Estimates, from a fitted model

For each compound: ML-estimated melting temperature [K]; ML-estimated energy of formation [eV/atom]; ML-estimated Young's modulus [GPa]
Ba₂MgRu₂O₇ = 1679 -2.2 130
Zr4SiPd = 1864 -0.68 150
As2FeS4 = 819 -0.31 46
K10La3ICl20 = 870 -2.3 21
EuGd₂ = 1265 -0.05 33
Nb₂Y = 1798 0.00 63
Na₃TbCl₆ = 858 -2.3 27
Cr₃Bi₂SeS = 1141 -0.38 67
PTmSe = 1810 -1.6 120
Hf₂₆Rh₈In₉ [P4/mbm, tetragonal] = 1831 -0.56 150
NaCu₂ = 886 0.04 66
IF = 352 -0.9 19
Ce₂₆Sn₉Rh₈ = 1264 -0.76 59
TeHCF₄ = 287 -1.4 11
SeF4 = 250 -1.7 18
Na₃LaBr₆ = 822 -2.0 21